compound; space group; functional; bulk resistivity at room temperature [μΩ-cm]
PaTaC2; Pnma; ML-r²SCAN; 47
LaThGe2; Cmcm; ML-GGA-PBEsol; 60
LaNiGe; P4/nmm; ML-r²SCAN; 101
CaMnSn2; P6_3/mmc; ML-PBEsol + spin-orbit coupling; 45.4
Sr3CaY3Al9Rh3; Pmmm; ML-r²SCAN; 50
Sc3Zn3C; Fd-3m; ML-r²SCAN; 123
La3S4; I-43d; ML-r²SCAN; 318
HfCoZn; Imma; ML-r²SCAN; 31.3